# Values estimated by a neural network for materials that may not exist (not simulated directly)

* VCrSi2 (P21/m): ML-r²SCAN volume magnetization μ_0M 0.001 T
* YSbAs2 (Pm, monoclinic): ML-r2SCAN+rVV10 second-order elastic constant C44 38.6 GPa
* CuCdYO6 (P4_2nm, tetragonal): ML-r²SCAN bulk modulus 128 GPa
* Ti2Pd9Ge (P4/mmm, tetragonal): ML-r²SCAN total solar absorptance of an opaque surface 36.8 %